{"formula": "triclinic magnesium tin bismuth bromide (MgSnBiBr)", "sg": "P-1", "xc": "ML-r2SCAN with spin–orbit coupling", "valence-band spin-splitting energy [meV]": 0.00}